Estimates for ideal, clean interfaces

- P63/mmc Ru(10-10) on Pna21 BiInO3(100): ML-predicted r²SCAN+rVV10 (remark: this method failed a lab check: work of separation) work of separation 2.24 J/m^2
- film of NbP (001) on NdCd (110): ML-predicted r²SCAN+rVV10 work of separation 2.99 J/m^2